Output of a DFT surrogate for materials that may not exist:

ML-r2SCAN run on Ca3Al2Si4 [C2/m] finished: predicted energy gap = 0.00 eV
ML-r2SCAN run on LaFe2ScO6 [P-1] finished: static dielectric constant ε0 = 25.2
ML-r2SCAN+rVV10 run on CsGa3Br8 [Cm] finished: effective hole mass = 4.2 mₑ
ML-r2SCAN+rVV10 run on LiMg3BiTe2 [Pmn21] finished: incompressibility = 34.3 GPa
ML-r2SCAN run on Na2Hf4Mo3Zr3O24 [C2] finished: high-frequency dielectric constant ε∞ = 4.40
ML-r2SCAN with HSE06 band edges run on CuAl3P2Se2 [P-4m2], Al-site Zr (ZrAl), in the growth environment that most promotes this defect (remark: further charges may be stable) finished: defect formation energy E^f for a mid-gap Fermi level = 2.06 eV
ML-r2SCAN run on Si(111)–ErH2 interface, with As segregation finished: interface energy E_int = 0.22 J m⁻²
ML-HSE06 run on Ra3Si7Ge14P30 [Cmmm] finished: high-frequency dielectric constant ε∞ = 9.8
ML-r2SCAN+U run on Al3Co4BTe12 [P-3m1] finished: average electron effective mass = 0.98 mₑ
ML-r2SCAN run on PdTi on amorphous ZrO2 (remark: a learned potential made the glass) finished: work per unit area to separate the interface without relaxation = 3.31 J m⁻²
ML-PBEsol run on Sc3Co4Ga2 [C2/m], (100) surface finished: surface formation energy = 1.66 J m⁻²
ML-r2SCAN run on Sc4Pt2Cu [R-3m] finished: shear modulus = 35.0 GPa
ML-r2SCAN+rVV10 with HSE06 band edges run on MgInSeP [I212121], Se-site O (OSe) (remark: further charges may be stable) finished: (+1/0) donor level above the valence band = 0.01 eV
ML-r2SCAN+rVV10 run on Bi2Se2S [R-3m] finished: static dielectric constant ε0 = 58.1
ML-r2SCAN run on Y3Mg2Sn3 [Cmcm] finished: predicted energy gap = 0.00 eV
ML-r2SCAN+rVV10 with HSE06 band edges run on monolayer PbI2 on 1T-TaSe2 (remark: this method failed a lab check) finished: n-type barrier height = 0.73 eV
ML-r2SCAN run on TiAu [P4/nmm], (001) surface finished: vacuum work function = 4.78 eV
ML-r2SCAN with HSE06's shift run on amorphous Se0.42Ge0.28Te0.25Sb0.05 (remark: a learned potential made the glass; this method failed a lab check) finished: predicted Tauc bandgap Eg = 1.01 eV
ML-HSE06+SOC run on junction between GaP and GaAs on a (110) GaAs substrate (remark: this method failed a lab check) finished: ΔEv (first layer relative to the second layer) = -0.33 eV
ML-HSE06 run on TmAgW2O8 [I-4] (remark: 4f levels left out) finished: predicted energy gap = 3.96 eV
ML-r2SCAN+rVV10 run on ZnCr3O(PO4)3 [P21/m] finished: formation energy from the elements = -2.39 eV atom⁻¹
ML-r2SCAN run on IrPtCu2 [R-3m] finished: shear modulus = 94 GPa
ML-r2SCAN+rVV10 run on RbAuBr3 [C2/m] finished: predicted energy gap = 0.51 eV
ML-r2SCAN+rVV10 with HSE06 band edges run on MoO3(100) [Pnma] deposited on SrSnO3(010) [Pnma] finished: ΔEv (film relative to the substrate) = -1.81 eV
ML-r2SCAN run on amorphous Si0.77Ti0.23Ox (remark: a learned potential made the glass) finished: predicted E_gap (incl. tail states) = 3.70 eV
ML-r2SCAN run on Ba7Br2F12 [P-3m1] finished: predicted energy gap = 5.72 eV
ML-r2SCAN run on Nb4Ni2O [Fd-3m] finished: incompressibility = 226 GPa
ML-r2SCAN+rVV10 run on BeCN2 [P-4n2], (112) surface finished: surface formation energy = 0.91 J m⁻²
ML-r2SCAN run on Cu(BrO3)2 [P21] finished: average electron effective mass = 13.1 mₑ
ML-r2SCAN+rVV10 run on Co(0001) on MoN-ended MoN(11−20) (δ-MoN structure) (remark: this method failed a lab check) finished: work of separation = 3.61 J m⁻²
ML-r2SCAN with HSE06 band edges run on K6Si2O7 [P21/c], K vacancy, in the growth that favours it most (remark: further charges may be stable) finished: defect formation energy E^f for a mid-gap Fermi level = -0.24 eV
ML-r2SCAN+rVV10 with HSE06 band edges run on CuPd(110) on LaInO3(100) (orthorhombic perovskite structure) finished: n-type barrier height = 1.91 eV